Values estimated by a neural network for materials that may not exist (not calculations):

Calculations on Pt₂Ti₂GeSi (space group #6) with ML-r2SCAN yield an isotope-pure κ_ph at T = 300 K, averaged over directions (BTE, r2SCAN) of 21.7 W/mK.

Calculations on C₃₀H₂₂F₁₀V₂O₄ (space group #2) with ML-r²SCAN+rVV10 yield an effective mass (holes) of 23.5 m0.

With ML-r2SCAN, we obtain for Am₃Ag₅O₈ (space group #166) a predicted energy gap of 0.00 eV.

Calculations on a-Si₀.₄₈Zr₀.₄Y₀.₁₂O₁.₀₁₁N₀.₆₁₉ with ML-r2SCAN (remark: a learned potential made the glass) yield a static dielectric constant ε_0 of 15.4.

With ML-r²SCAN+rVV10 with HSE06 band edges, we obtain for the point defect I_Te in ZnNa₂SiTe₄ (space group #121) (growth conditions most conducive to defect formation) (remark: further charges may be stable) a defect formation enthalpy with the Fermi energy at midgap of 1.08 eV.

With ML-HSE06 on a learned potential's paths, we obtain for lanthanum vacancy diffusion in Lu₃La₁₁N₃O₁₈ (space group #206) (ion charge: 3, path: the easiest) an activation energy for migration of 1.90 eV.

With ML-r²SCAN+rVV10, we obtain for the (010) surface of Ni2P2Se3S3 (space group P1) a surface energy per unit area of 0.41 J/m^2.

With ML-r2SCAN, we obtain for the TiSi₂/AlGaSb₂(110) interface an interface energy per unit area of 1.27 J/m^2.

With ML-r2SCAN, we obtain for a-Si₀.₆₅Al₀.₃₅O₁.₀₅N₀.₅₁₇ (remark: a learned potential made the glass) a predicted E_gap (incl. tail states) of 3.67 eV.

Calculations on K in W at 750 K with ML-r2SCAN yield a grain-boundary segregation free energy ΔG_seg of -2.70 eV.

Calculations on Ta₂Y₉IO₂₁ (space group #11) with ML-r2SCAN yield a bulk modulus K of 152 GPa.

With ML-r2SCAN, we obtain for Ni/Pd site exchange in SnPd₆Ni (space group #123) (charge: 0) a close anti-site pair energy of 0.01 eV.

With ML-r²SCAN and HSE06, we obtain for Ac21Sn3Bi7Se24S (space group Pc) a static dielectric constant of 20.0.

With ML-r²SCAN+rVV10, we obtain for a-(ZrO₂)₀.₇₉(TiO₂)₀.₂₁ (remark: a learned potential made the glass) an energy of formation from the elements of -3.60 eV per atom.

With ML-r²SCAN+rVV10, we obtain for a-(ZnO)₀.₅₆₁(In₂O₃)₀.₂₅₂(Ga₂O₃)₀.₁₈₇ (remark: a learned potential made the glass) an elastic modulus of 101 GPa.

Calculations on monolayer SnSe2 on Ga(010) with ML-r²SCAN+rVV10 yield an unrelaxed work of separation W_sep of 4.60 J/m^2.